formula & method & remark & φBn [eV] \\
\hline
pyrochlore Bi2Ru2O7(110) contact to monoclinic BiVO4(11-1) & ML-r2SCAN+rVV10 with HSE06 band edges & this method failed a lab check & 1.03 \\